Machine-learning estimates, not calculations

zinc-blende GaAs, B_Ga substitution paired with phosphorus in place of one gallium atom
functional: ML-HSE06
stabilization energy of the pair in B_Ga(0) + P_Ga(+1) → B_Ga–P_Ga(+1): 0.05 eV

alpha-quartz SiO2, one Sc atom in place of a host Si atom immediately neighbouring S occupying one O site
functional: ML-estimated HSE06
charge-neutral pair binding energy: 2.2 eV

β-Si3N4, Si_N-Mn_i complex
functional: ML-HSE06
E_B (neutral): 2.66 eV

cubic Sc2O3 (Ia-3), F_O-Ga_O complex
functional: surrogate HSE06
remark: shallow levels aren't counted
location of ε(+1/0) above the valence band edge: 3.1 eV

monoclinic HfO2, substitutional Ag on the Hf sublattice next to an extra, interstitial Be atom
functional: ML-HSE06
binding energy associated with Ag_Hf(-2) + Be_i(+2) → Ag_Hf–Be_i(0): 1.91 eV

m-ZrO2, tantalum substituting for zirconium beside a Be_Zr substitution
functional: estimated HSE06
binding energy (positive if they attract) (between neutral defects): 3.49 eV

2H-WSe₂ (P6₃/mmc), chlorine replacing selenium neighboring interstitial vanadium
functional: ML-estimated HSE06
remark: shallow levels aren't counted
transition level above valence band (+1/0): 0.96 eV

diamond-cubic Ge, 1NN complex of an interstitial Cl atom with Ga at a site normally held by Ge
functional: surrogate HSE06
binding energy for E_F pinned at the conduction band's bottom: 0.57 eV

θ-Al2O3, substitutional Li on the Al site paired with Cl at an interstitial site at nearest-neighbour distance
functional: estimated HSE06
remark: shallow levels aren't counted
ε(+1/0) above the valence band maximum: 0.85 eV

bixbyite In2O3, Li_In-V_In complex
functional: estimated HSE06
binding energy (positive if they attract) (Fermi level at mid-gap): 1.33 eV

sinoite (Si<sub>2</sub>N<sub>2</sub>O), defect pair of a substitutional Zn impurity at the Si site and a vanadium interstitial
functional: ML-estimated HSE06 hybrid DFT
binding energy (positive if they attract) (Zn_Si(0) + vanadium_i(+2) → Zn_Si–vanadium_i(+2)): 3 eV

hafnon (HfSiO4), S on O's site next to interstitial O
functional: surrogate HSE06
pair binding energy (S_O(+4) + O_i(0) → S_O–O_i(+4)): 3.54 eV

zinc-blende InP (F-43m), Ca on In's site next to W on In's site
functional: estimated HSE06
remark: shallow levels aren't counted
thermodynamic +1/0 level above the valence band: 0.97 eV

diamond cubic Si (Fd-3m), C on Si's site next to interstitial vanadium (V, which isn't a vacancy)
functional: estimated HSE06
remark: shallow levels aren't counted
(+2/+1) charge transition level above the VBM: 0.32 eV

anatase TiO2 (I41/amd), calcium on the titanium site next to phosphorus in place of one oxygen atom
functional: surrogate HSE06
pair binding energy for a Fermi level at the host's own trapped hole's level: 0.04 eV

diamond, Se_C-Na_i pair
functional: estimated HSE06
binding energy with pair and constituents neutral: 1.22 eV